ML-r²SCAN+rVV10 gives the V₂O₅(001)–Cu(111) interface (remark: this method failed a lab check) an interface separation energy of 1.00 J m⁻².
ML-r²SCAN+rVV10 predicts that the Mo-terminated Mo₂B(001)–Al(111) interface (remark: this method failed a lab check) has an interface separation energy of 4.05 J m⁻².
ML-r²SCAN+rVV10 gives the Mo₂N(001)–Al(111) interface (remark: this method failed a lab check) an interface separation energy of 2.82 J m⁻².
ML-r²SCAN+rVV10 predicts that the TiO2-terminated BaTiO₃(001)–CuPd(110) interface (remark: this method failed a lab check) has an interface separation energy of 1.48 J m⁻².